Estimates for ideal, clean interfaces

- TiAl(101) on BaO(110) (rock salt structure): ML-estimated r2SCAN+rVV10 (remark: this method failed a lab check: a work of adhesion's change between two substrates) work of separation 1.5 J/m²
- P21/c La2SiO5(10-1) on P3121 GaAsO4(01-12): ML-estimated r2SCAN+rVV10 work of separation 1 J/m²
- Hf(0001) (P6_3/mmc) grown on RbAgO(101) (I4/mmm): ML-estimated r2SCAN+rVV10 (remark: this method failed a lab check: work of separation) work of separation 2.7 J/m²
- YCu5(10-10) (P6/mmm) grown on PrHg(100) (Pm-3m): ML-estimated r2SCAN+rVV10 work of separation 2.4 J/m²
- Pd(001) on ThO2(111): ML-estimated r2SCAN+rVV10 (remark: this method failed a lab check: a work of adhesion's change between two substrates) work of separation 1.4 J/m²
- I4/mcm Pt3Ge(101) on P63/mmc Ho(0001): ML-estimated r2SCAN+rVV10 work of separation 4.3 J/m²
- ScAl3N4(010) (Cm) [wurtzite (11-20)] grown on AlGaN2(100) (Pmc2_1) [wurtzite (11-20)]: ML-estimated r2SCAN+rVV10 work of separation 4.8 J/m²
- P63/mmc Ti3Al(10-10) on R-3m Bi2GeTe4(0001): ML-estimated r2SCAN+rVV10 (remark: this method failed a lab check: work of separation) work of separation 2.2 J/m²
- AgBr(100) (Fm-3m) grown on BaHCl(001) (P4/nmm): ML-estimated r2SCAN+rVV10 work of separation 0.4 J/m²
- Ta3B2(100) (P4/mbm) grown on FeCo(110) (Pm-3m): ML-estimated r2SCAN+rVV10 work of separation 5 J/m²
- NbIr(100) (P4/mmm) grown on Ti2Se(100) (Pnnm): ML-estimated r2SCAN+rVV10 work of separation 4.3 J/m²
- Fe2B(101) (I4/mcm) grown on PtSe2(0001) (P-3m1): ML-estimated r2SCAN+rVV10 work of separation 1.5 J/m²
- Cr2AlC(10-10) (P6_3/mmc) grown on Zr(0001) (P6_3/mmc): ML-estimated r2SCAN+rVV10 work of separation 3.2 J/m²
- P21/c La2SiO5(100) on Pnma GdAlO3(001): ML-estimated r2SCAN+rVV10 work of separation 1.4 J/m²
- Fe3Si(111) (Fm-3m) grown on RuB2(100) (Pmmn): ML-estimated r2SCAN+rVV10 work of separation 4.2 J/m²
- NaInS2(10-14) (R-3m) grown on ScF3(110) (Pm-3m): ML-estimated r2SCAN+rVV10 work of separation 0.4 J/m²
- Au(111) on Mg-terminated KMgF3(001): ML-estimated r2SCAN+rVV10 (remark: this method failed a lab check: a work of adhesion's change between two substrates) work of separation 0.5 J/m²
- Mo3Te4(10-11) (R-3) grown on PtS(001) (P4_2/mmc): ML-estimated r2SCAN+rVV10 (remark: this method failed a lab check: work of separation) work of separation 0.7 J/m²
- Pt2Ge(10-10) (P-62m) grown on DyH2(110) (Fm-3m): ML-estimated r2SCAN+rVV10 work of separation 2.7 J/m²
- SrZrO3(101) (Pnma) grown on NdOBr(001) (P4/nmm): ML-estimated r2SCAN+rVV10 work of separation 0.4 J/m²
- NbGa3(001) (I4/mmm) grown on MnPt(001) (P4/mmm): ML-estimated r2SCAN+rVV10 work of separation 3.5 J/m²
- C2/m Nb2Se(001) on Pbam Y4C5(110): ML-estimated r2SCAN+rVV10 work of separation 1.5 J/m²
- LaS(100) (Fm-3m) grown on YSb(100) (Fm-3m): ML-estimated r2SCAN+rVV10 work of separation 0.8 J/m²
- P4/mmm TiAl(101) on P63/mmc Ru(0001): ML-estimated r2SCAN+rVV10 work of separation 4.9 J/m²
- WC(10-11) (P-6m2) grown on Ba3GeO(010) (Pnma): ML-estimated r2SCAN+rVV10 (remark: this method failed a lab check: work of separation) work of separation 1.4 J/m²
- Ni(111) (Fm-3m) grown on NiSi(001) (Pnma): ML-estimated r2SCAN+rVV10 work of separation 3.9 J/m²
- HoTl(110) (Pm-3m) grown on HgCdTe2(112) (P-4m2) [zincblende (110)]: ML-estimated r2SCAN+rVV10 (remark: this method failed a lab check: work of separation) work of separation 1.4 J/m²
- TiC(100) (Fm-3m) grown on FeAs2(010) (Pnnm): ML-estimated r2SCAN+rVV10 (remark: this method failed a lab check: work of separation) work of separation 1.3 J/m²
- NiSi2(111) (Fm-3m) grown on ScAlCO(01-12) (R-3m): ML-estimated r2SCAN+rVV10 (remark: this method failed a lab check: work of separation) work of separation 1.2 J/m²
- ScPt(110) (Pm-3m) grown on TlBr(110) (Pm-3m): ML-estimated r2SCAN+rVV10 (remark: this method failed a lab check: work of separation) work of separation 0.9 J/m²
- Bi2Se3(0001) (R-3m) grown on Ba2PbO4(001) (I4/mmm): ML-estimated r2SCAN+rVV10 work of separation 0.3 J/m²
- Rh(111) (Fm-3m) grown on LaRh(111) (Cmcm): ML-estimated r2SCAN+rVV10 work of separation 3.5 J/m²